ML-r2SCAN with HSE06 band edges gives Zr5Pb3 on CdSe(000-1) (remark: this method failed a lab check) a barrier height ΦBn of -0.11 eV. ML-r2SCAN meta-GGA predicts that GdNi2Ge2 (I4/mmm) has a bulk modulus K of 126 GPa. ML-r2SCAN with hybrid band edges gives the amorphous Ti0.8Ga0.2O1.9/Si3Ge interface (remark: a learned potential made the glass; this method failed a lab check) a conduction-band offset (Ti0.8Ga0.2O1.9 minus Si3Ge) of 0.40 eV. ML-HSEsol predicts that orthorhombic LiBaB3O6 (C2221) (remark: without LO-TO splitting) has a highest optical phonon frequency at Γ of 1524 1/cm.